ML-r2SCAN+rVV10 predicts that TaGeTe2 in No. 53 (remark: probably metallic, and in good metals electrons carry most of the heat) has a minimum lattice thermal conductivity of 0.409 W m-1 K-1.
ML-DFT (r2SCAN) predicts that NaH2AsO4 in No. 141 has a lattice contribution to the static dielectric constant of 3.16.
ML-r2SCAN+rVV10 gives Na4AlNH4 in P3m1 a ΔE(VB1–VB2) of 0.007 eV.
ML-hybrid DFT (HSE06) predicts that RhSbSr4 in P2/m has a predicted E_g (with SOC) of 0.01 eV.
ML-DFT (r2SCAN) predicts that Ag3NbTe2Se2 in No. 35 has a cell volume per atom of 31.3 A^3/atom.
ML-r2SCAN+rVV10 predicts that LaBiO3 in No. 11 has a specific isochoric heat capacity c_v at T = 298 K of 0.269 J g⁻¹ K⁻¹.
ML-r2SCAN+rVV10 gives amorphous Sb53As14S33 (remark: a learned potential made the glass) an average CN of 2.8.
ML-r2SCAN+rVV10 gives CsCa3SiAs in No. 129 an elastic modulus c33 of 27 GPa.